Estimated by a model fitted to DFT

With estimated r2SCAN+rVV10, we obtain for Pmmn TaNi3(010) on C2/m Ni3Sn4(001) an ideal work of separation of 3.34 J/m^2.

With estimated r2SCAN+rVV10, we obtain for Ru$_{7}$B$_{3}$(10$\bar{1}$0) on a Bi(01$\bar{1}$2) substrate an ideal work of separation of 2.52 J/m^2.

Calculations on Pb(111) on a 6H SiC(0001)B substrate with estimated r2SCAN+rVV10 (remark: this method failed a lab check: work of separation) yield an ideal work of separation of 2 J/m^2.

Calculations on YAg(111) on a Ti$_{2}$AlC(0001) substrate with estimated r2SCAN+rVV10 yield an ideal work of separation of 3.02 J/m^2.

Calculations on ZrC(100) on a Na$_{2}$O(111) substrate with estimated r2SCAN+rVV10 (remark: this method failed a lab check: work of separation) yield an ideal work of separation of 0.61 J/m^2.

With estimated r2SCAN+rVV10, we obtain for Pm-3m LaSn3(110) on Fm-3m Ir2P(110) an ideal work of separation of 2.78 J/m^2.

With estimated r2SCAN+rVV10, we obtain for P42/mnm RuO2(100) on P4/mmm MnPt(110) an ideal work of separation of 2.72 J/m^2.

Calculations on LaMg(110) on an Ir(111) substrate with estimated r2SCAN+rVV10 yield an ideal work of separation of 4.01 J/m^2.

Calculations on NiMnSb(110) on a SnS(100) substrate with estimated r2SCAN+rVV10 (remark: this method failed a lab check: work of separation) yield an ideal work of separation of 0.9 J/m^2.

Calculations on CoSi$_{2}$(111) on a Rh(110) substrate with estimated r2SCAN+rVV10 yield an ideal work of separation of 4.41 J/m^2.

With estimated r2SCAN+rVV10, we obtain for Be(0001) on VSi2(11−21) (C40 structure) (remark: this method has passed no lab check, and failed one on pairs that react) an ideal work of separation of 2.77 J/m^2.

With estimated r2SCAN+rVV10, we obtain for I4/mmm SrGa4(101) on Im-3m Mo(100) an ideal work of separation of 3.59 J/m^2.

With estimated r2SCAN+rVV10, we obtain for Pnma HfSi(210) on Pmmn CuTe(001) an ideal work of separation of 0.76 J/m^2.

Calculations on Fm-3m Pt(100) on P-3m1 Nd2O2S(0001) with estimated r2SCAN+rVV10 (remark: this method failed a lab check: work of separation) yield an ideal work of separation of 1.72 J/m^2.

Calculations on a Li(110)/HfO$_{2}$(111) (baddeleyite type) stack with estimated r2SCAN+rVV10 (remark: this method failed a lab check: a work of adhesion's change between two substrates) yield an ideal work of separation of 1.24 J/m^2.

Calculations on NbPd$_{3}$(101) on a MgI$_{2}$(0001) substrate with estimated r2SCAN+rVV10 (remark: this method failed a lab check: work of separation) yield an ideal work of separation of 0.67 J/m^2.